Properties predicted by machine learning:

* Sr3ZnTe4(101) surface (#123), from the bulk band edges: ML-r2SCAN+rVV10 VBM depth below vacuum 4.65 eV
* Nb3Pb7S14F7 (P1), at 300 K: ML-r2SCAN meta-GGA isotope-pure lattice thermal conductivity (LTC) 0.63 W/(m K)
* LuY(LaO3)2 (#41): ML-r2SCAN0 static εr 20.1
* Y2Ni16Al (#160): ML-r2SCAN meta-GGA estimated Eg 0.00 eV
* YNi3/AlN(0001): ML-r2SCAN meta-GGA interface energy E_int 1.58 J/m2
* Zr4ZnRu4Pt3Rh4 (#47): ML-r2SCAN meta-GGA B0 232 GPa
* Co(C10H8N2)(C2O4) (#5): ML-r2SCAN+rVV10 CBM effective mass 7.0 mₑ
* α-Cr, dilute Sb dopant: ML-r2SCAN meta-GGA solution energy E_sol (elemental solute reference) 1.21 eV
* CsBr(110) [Pm-3m] on top of K2S3(110) [Cmc2_1]: ML-r2SCAN+rVV10 with HSE06 band edges valence band offset Ev(CsBr) − Ev(K2S3) -1.88 eV
* SrPd2(100) [Fd-3m]/ThS2(100) [Pnma]: ML-r2SCAN+rVV10 (remark: this method failed a lab check) work of separation 1.54 J/m2
* CuSn23Ge8Te32 (#8): ML-r2SCAN+rVV10 estimated Eg 0.00 eV
* PtCoO2(0001) [R-3m]/LaRhO3(110) [Pnma] stack: ML-r2SCAN+rVV10 with HSE06 band edges (remark: this method failed a lab check) Schottky barrier to the conduction band 1.12 eV
* amorphous germanium-silicon-tellurium-selenium (7 at.% Ge, 19 at.% Si, 31 at.% Te and 43 at.% Se): ML-r2SCAN+D3 (remark: a learned potential made the glass) formation energy -0.17 eV/atom
* HfNb/a-Al2O3 gate stack, interfacial oxygen 4.5 nm⁻²: ML-r2SCAN meta-GGA (remark: a learned potential made the glass; this method failed a lab check) WF_eff 3.73 eV
* Ti6YRu7(21-34) surface (#148): ML-r2SCAN meta-GGA work function 3.57 eV
* Ba10Ca5Nb6O30 (#36): ML-r2SCANh (remark: without LO-TO splitting) highest phonon wavenumber at q = 0 (without LO–TO splitting) 834 cm-1
* BaHfxTi1−xO3 (x = 0.25)–LaAlxY1−xO3 (x = 0.5) heterointerface on BiAl0.25Sc0.75O3(001): an ML model of a dielectric-dependent hybrid + spin-orbit coupling (remark: this method failed a lab check) conduction band offset Ec(LaAl0.5Y0.5O3) − Ec(BaHf0.25Ti0.75O3) 3.24 eV
* Ta2Si(101) [I4/mcm]/BN(111)B [F-43m]: ML-r2SCAN+rVV10 (remark: this method failed a lab check) work of separation 3.36 J/m2
* InxAl1−xAs (x = 0.4375)–ZnSe1−xTex (x = 0.8125) heterointerface on InP(001): ML-HSE06 + spin-orbit coupling (remark: this method failed a lab check) conduction band offset Ec(ZnSe0.1875Te0.8125) − Ec(In0.4375Al0.5625As) 0.56 eV
* SrZnSi (P-6m2), (10-10) surface: ML-r2SCAN meta-GGA work function 2.82 eV
* CoIrW (#123): ML-r2SCAN meta-GGA ΔHf -0.06 eV/atom
* W (Pm-3n), dilute Y solute: ML-r2SCAN meta-GGA solution energy E_sol (elemental solute reference) 2.91 eV
* Cs2I3O8(IO3) (#173): ML-r2SCAN meta-GGA mh 5.6 mₑ
* AgInSn (#46): ML-r2SCAN meta-GGA B0 61 GPa